{"compound": "amorphous Sb32Si5Se63", "method": "ML-r2SCAN+D3", "remark": "a learned potential made the glass", "predicted Eg excluding tail states [eV]": 1.51}